| compound | symmetry | theory | daylight transmittance of a 10 nm film [%] |
|---|---|---|---|
| Cr5Cu | Cmmm | ML-r2SCAN meta-GGA | 18.2 |
| Ti2Co2Pt2NiAl | P-4m2 | ML-r2SCAN meta-GGA | 17.5 |